Estimates from a network trained on simulations for real and hypothetical materials.

fresnoite-type (NH4)2V3O8 by ML-HSE06 hybrid DFT => estimated energy gap 3.13 eV
Mg10In5Sb3As2N20 (Pmn2_1) by ML-G0W0 with spin-orbit coupling => estimated energy gap 2.39 eV
Ba4Al2HfTeO12 (C2/m) by ML-HSE06 hybrid DFT => estimated energy gap 3.97 eV
Al3InBiSb3 (R3m) by ML-HSE06 hybrid DFT => estimated energy gap 0.90 eV
Ca6ZrO8 (calcium zirconium oxide) (Fm-3m) by ML-HSE06 hybrid DFT => estimated energy gap 5.81 eV
AgSn2TeSe2 (Cmc2_1) by ML-HSE06 hybrid DFT => estimated energy gap 0.00 eV
C12H13CsO9 (P-1) by ML-HSE06 hybrid DFT => estimated energy gap 4.82 eV
RbSCN (Pnma) by ML-HSE06 hybrid DFT => estimated energy gap 5.53 eV
ZrSn3P3 (zirconium tin phosphide) (Pmc2_1) by ML-HSE06 hybrid DFT => estimated energy gap 0.00 eV
PrAsO3 (Pnma) by ML-HSE06 hybrid DFT (remark: 4f levels left out) => estimated energy gap 4.05 eV
Mg3Ga2O6 (magnesium gallium oxide) (Pmma) by ML-HSE06 hybrid DFT => estimated energy gap 4.31 eV
Ba7Ir(BO3)6 (R-3) by ML-HSE06 hybrid DFT => estimated energy gap 1.92 eV